AgGe2SbS4 (R3m) by ML-r²SCAN+rVV10 → cohesive energy 3.47 eV/atom
trigonal Cs2KCeNbF12 (P-31c, No. 163) by ML-r²SCAN shifted to the HSE06 gap → efficiency of an ideal solar cell 0.5 μm thick by direct absorption 0.1 %
orthorhombic Mo3Ga2Zn intermetallic (Cmmm, No. 65) by ML-r2SCAN → colour CIELAB (L*) 78.0
hexagonal strontium thorium gold antimonide (SrThAu2Sb2) (P63/mmc, No. 194) by ML-r²SCAN+rVV10 → longitudinal sound speed 3.51 km/s
Cu(111)/MgB9N(10-11) junction by ML-r²SCAN+rVV10 → interface dipole 0.32 eV
orthorhombic Mg5AlFe3Ir6Au6 (Cmmm, No. 65) by ML-r2SCAN (remark: probably metallic, and in good metals electrons carry most of the heat) → minimum lattice thermal conductivity 0.792 W/(m K)
junction between Al0.25Ga0.75As and AlAs0.5625P0.4375, coherently strained to (001)-oriented AlAs0.4375P0.5625 by ML-HSE06+SOC → predicted second layer's gap 2.02 eV
rhombohedral BaTh(CN2)3 (R3, No. 146) by ML-r2SCAN → hole mass (along c) 1.49 m_e
orthorhombic Na4TiTeSe3 (Pnma, No. 62) by ML-HSE06 → predicted least direct gap 2.83 eV
monoclinic SbO(VO4) (C2/c, No. 15) by ML-r2SCAN → Debye temperature of the mean phonon frequency 799 K
monoclinic C10H10Cl2Ge6O6 (P21/c, No. 14) by ML-r2SCAN → r2SCAN gap without the coupling 3.51 eV
rhombohedral cesium yttrium selenide (CsYSe2) (R-3m, No. 166), T/K = 300 by ML-r²SCAN+rVV10 → four phonon percent of heat carrying phonons scattering 12.1
CaLa4Sc3Se8 (P2) by ML-r2SCAN → interband ε2 (3 eV) 1.81
orthorhombic AgZnPt2 intermetallic (Pmmm, No. 47) by ML-r2SCAN → density 15.5 g/cm³
orthorhombic Ca3Ni2Ga9 intermetallic (Immm, No. 71) by ML-r2SCAN → resistivity times mean free path along worst axis 25.4 ×10⁻¹⁶ Ω m²
hexagonal Co(10-10)/ZnAs(100) junction by ML-r²SCAN+rVV10 → shortest distance across 2.31 Å